ML-r²SCAN+rVV10 predicts that Ba6In4Sb5Au5 in Pm-3m (temperature: 300) has an isotopically pure average lattice thermal conductivity at 300 K (r2SCAN, BTE) of 0.76 W m-1 K-1.
ML-r2SCAN predicts that zirconia covered by crystalline Nb3IrN4, with 4.5 interfacial O atoms per nm² (remark: a learned potential made the glass; this method failed a lab check) has a Φ_m,eff of 4.71 eV.
ML-r2SCAN predicts that ZnGa4As4S in R3m has a static k value of 12.6.
ML-HSE06+SOC predicts that In0.25Ga0.75As0.0625Sb0.9375/Al0.875Ga0.125As0.6875Sb0.3125 on InAs0.6875P0.3125(001) (remark: this method failed a lab check) has a valence band step from Al0.875Ga0.125As0.6875Sb0.3125 to In0.25Ga0.75As0.0625Sb0.9375 of 0.75 eV.